Estimates from a network trained on simulations for known or invented materials (not calculations)

* SrCaGe2P4 (I-4, no. 82): ML-r2SCAN + spin-orbit coupling CB spin splitting 0.2 meV
* CsCdAlF6 (Imma, no. 74): ML-r2SCAN + spin-orbit coupling CB spin splitting 0.0 meV
* Sr7O(AlO3)4 (C2/c, no. 15): ML-r2SCAN + spin-orbit coupling CB spin splitting 0.0 meV
* C3H4NaN3OS3 (P-1, no. 2): ML-r2SCAN + spin-orbit coupling CB spin splitting 0.0 meV
* Cs2Ce2BaSe6 (C2/m, no. 12): ML-r2SCAN + spin-orbit coupling CB spin splitting 0.0 meV
* C15H17NO2S (P-1, no. 2): ML-r2SCAN + spin-orbit coupling CB spin splitting 0.0 meV
* SnH3SI3 (Pmc21): ML-r2SCAN + spin-orbit coupling CB spin splitting 59.3 meV
* C16H24N2O8 (P-1, no. 2): ML-r2SCAN + spin-orbit coupling CB spin splitting 0.0 meV